Estimated by a model fitted to DFT

formula & functional & work of separation [J/m^2] \\
\hline
hexagonal VB2(10-12)/α-MoB(001) interface & ML-estimated r2SCAN+rVV10 & 5.05 \\